According to ML-r2SCAN+rVV10, the Pb (111)–1L SnSe interface has a rigid work of separation of 0.51 J/m2.
At the ML-r2SCAN+rVV10 level, the Ag (111)–1L α-In2Se3 (tetrahedral In down) interface shows a rigid work of separation of 0.55 J/m2.
According to ML-r2SCAN+rVV10, the PtTe2–1L MoTe2 interface has a rigid work of separation of 0.28 J/m2.
At the ML-r2SCAN+rVV10 level, the Pt3Sn (111)–1L ZrNCl interface shows a rigid work of separation of 0.32 J/m2.
According to ML-r2SCAN+rVV10, the Ru (10-10)–1L WSSe (Se side down) interface has a rigid work of separation of 1.32 J/m2.
At the ML-r2SCAN+rVV10 level, the Sc (0001)–1L MoSe2 interface shows a rigid work of separation of 2.19 J/m2.
According to ML-r2SCAN+rVV10, monolayer ZrNCl on Sn(101) has a rigid work of separation of 0.26 J/m2.
At the ML-r2SCAN+rVV10 level, the TiS2–1L MoS2 interface shows a rigid work of separation of 0.28 J/m2.
According to ML-r2SCAN+rVV10, the PdBi2–1L ZrS3 interface has a rigid work of separation of 0.36 J/m2.
According to ML-r2SCAN+rVV10, the PdBi2–1L Sb2Te3 interface has a rigid work of separation of 0.37 J/m2.
At the ML-r2SCAN+rVV10 level, monolayer GeSe on Cd(10-10) shows a rigid work of separation of 0.55 J/m2.
At the ML-r2SCAN+rVV10 level, the VTe2–1L ZrSe2 interface shows a rigid work of separation of 0.28 J/m2.
At the ML-r2SCAN+rVV10 level, monolayer GaSe on Ta(111) shows a rigid work of separation of 5.28 J/m2.
At the ML-r2SCAN+rVV10 level, monolayer MoS2 on Nb(110) shows a rigid work of separation of 2.29 J/m2.
According to ML-r2SCAN+rVV10, the TiC (100)–1L MoSi2N4 interface has a rigid work of separation of 0.39 J/m2.
According to ML-r2SCAN+rVV10, the Zn (0001)–1L Sb2Te3 interface has a rigid work of separation of 0.49 J/m2.